{"compound": "Li3SiTeSe2", "space_group": "C2/m", "system": "at 300 K", "method": "ML-r²SCAN+rVV10", "isochoric volumetric heat capacity [MJ/(m³ K)]": 1.66}
{"compound": "Ca3YInTe6", "space_group": "R-3c, #167", "system": "300 K", "method": "ML-r²SCAN+rVV10", "isochoric volumetric heat capacity [MJ/(m³ K)]": 1.27}
{"compound": "In6ReO12", "space_group": "R-3, #148", "system": "300 K", "method": "ML-r2SCAN meta-GGA", "isochoric volumetric heat capacity [MJ/(m³ K)]": 2.67}
{"compound": "CaAg2SiSe4", "space_group": "I222, #23", "system": "300 K", "method": "ML-r²SCAN+rVV10", "isochoric volumetric heat capacity [MJ/(m³ K)]": 1.63}
{"compound": "ThRuSb", "space_group": "F-43m, #216", "system": "300 K", "method": "ML-r²SCAN+rVV10", "isochoric volumetric heat capacity [MJ/(m³ K)]": 1.68}
{"compound": "Lu5YN6", "space_group": "C2/m", "system": "at 300 K", "method": "ML-r2SCAN meta-GGA", "isochoric volumetric heat capacity [MJ/(m³ K)]": 2.51}
{"compound": "Ba2PbS2NF11", "space_group": "R3m", "system": "at 300 K", "method": "ML-r2SCAN meta-GGA", "isochoric volumetric heat capacity [MJ/(m³ K)]": 2.25}
{"compound": "BaMn6Cu3Pb2Se12", "space_group": "P31m, #157", "system": "300 K", "method": "ML-r2SCAN meta-GGA", "isochoric volumetric heat capacity [MJ/(m³ K)]": 1.64}
{"compound": "AgMgPdF6", "space_group": "C2/c", "system": "at 300 K", "method": "ML-r2SCAN meta-GGA", "isochoric volumetric heat capacity [MJ/(m³ K)]": 2.57}
{"compound": "YBiSn2O7", "space_group": "P2_1, #4", "system": "300 K", "method": "ML-r2SCAN meta-GGA", "isochoric volumetric heat capacity [MJ/(m³ K)]": 2.50}
{"compound": "Tl2PbMnS4", "space_group": "P1, #1", "system": "300 K", "method": "ML-r²SCAN+rVV10", "isochoric volumetric heat capacity [MJ/(m³ K)]": 1.46}
{"compound": "Ag4ThTe4", "space_group": "I-42m, #121", "system": "300 K", "method": "ML-r²SCAN+rVV10", "isochoric volumetric heat capacity [MJ/(m³ K)]": 1.38}
{"compound": "MnFeIn2O6", "space_group": "Pnma, #62", "system": "300 K", "method": "ML-r²SCAN+U", "isochoric volumetric heat capacity [MJ/(m³ K)]": 2.87}
{"compound": "NaCdAsO4", "space_group": "Cmcm, #63", "system": "300 K", "method": "ML-r2SCAN meta-GGA", "isochoric volumetric heat capacity [MJ/(m³ K)]": 2.45}
{"compound": "AgCoPtS4", "space_group": "Imma, #74", "system": "300 K", "method": "ML-r2SCAN meta-GGA", "isochoric volumetric heat capacity [MJ/(m³ K)]": 2.05}
{"compound": "KHSi3O2", "space_group": "P2_1/c, #14", "system": "300 K", "method": "ML-r2SCAN meta-GGA", "isochoric volumetric heat capacity [MJ/(m³ K)]": 1.61}
{"compound": "BeBPO5", "space_group": "P3_121, #152", "system": "300 K", "method": "ML-r2SCAN meta-GGA", "isochoric volumetric heat capacity [MJ/(m³ K)]": 2.30}
{"compound": "LaCrS3", "space_group": "Pnma, #62", "system": "300 K", "method": "ML-r2SCAN meta-GGA", "isochoric volumetric heat capacity [MJ/(m³ K)]": 1.89}
{"compound": "Ba2InGaO5", "space_group": "Imma, #74", "system": "300 K", "method": "ML-r2SCAN meta-GGA", "isochoric volumetric heat capacity [MJ/(m³ K)]": 2.21}
{"compound": "RaCdNi(PO4)2", "space_group": "Pna2_1, #33", "system": "300 K", "method": "ML-r²SCAN+U", "isochoric volumetric heat capacity [MJ/(m³ K)]": 2.16}
{"compound": "CsSeS", "space_group": "P-1, #2", "system": "300 K", "method": "ML-r²SCAN+rVV10", "isochoric volumetric heat capacity [MJ/(m³ K)]": 1.12}
{"compound": "CrNbO4S", "space_group": "Pmmm, #47", "system": "300 K", "method": "ML-r²SCAN+rVV10", "isochoric volumetric heat capacity [MJ/(m³ K)]": 2.34}
{"compound": "mercury(II) metavanadate", "space_group": "P-31m, #162", "system": "300 K", "method": "ML-r2SCAN meta-GGA", "isochoric volumetric heat capacity [MJ/(m³ K)]": 2.72}
{"compound": "CaPb3Fe2Sb2O12", "space_group": "Pn-3", "system": "at 300 K", "method": "ML-r²SCAN+U", "isochoric volumetric heat capacity [MJ/(m³ K)]": 2.59}
{"compound": "SnPdPtO6", "space_group": "C2/m", "system": "at 300 K", "method": "ML-r²SCAN+rVV10", "isochoric volumetric heat capacity [MJ/(m³ K)]": 2.54}
{"compound": "ScAuSeS", "space_group": "P2_1/c, #14", "system": "300 K", "method": "ML-r²SCAN+rVV10", "isochoric volumetric heat capacity [MJ/(m³ K)]": 1.73}
{"compound": "SrAcFeTaO6", "space_group": "P2_1, #4", "system": "300 K", "method": "ML-r²SCAN+U", "isochoric volumetric heat capacity [MJ/(m³ K)]": 2.56}
{"compound": "HfW7O24", "space_group": "P-1, #2", "system": "300 K", "method": "ML-r²SCAN+U", "isochoric volumetric heat capacity [MJ/(m³ K)]": 2.29}
{"compound": "Li8CuSi6O19", "space_group": "Pm", "system": "at 300 K", "method": "ML-r2SCAN meta-GGA", "isochoric volumetric heat capacity [MJ/(m³ K)]": 2.55}
{"compound": "Sc6V9Cu2Ge2O29", "space_group": "Cmc2_1, #36", "system": "300 K", "method": "ML-r2SCAN meta-GGA", "isochoric volumetric heat capacity [MJ/(m³ K)]": 2.82}
{"compound": "Cs2KLuGe3F12", "space_group": "Fm-3m", "system": "at 300 K", "method": "ML-r2SCAN meta-GGA", "isochoric volumetric heat capacity [MJ/(m³ K)]": 1.93}
{"compound": "CuMn2SnS4", "space_group": "I-42m, #121", "system": "300 K", "method": "ML-r2SCAN meta-GGA", "isochoric volumetric heat capacity [MJ/(m³ K)]": 1.73}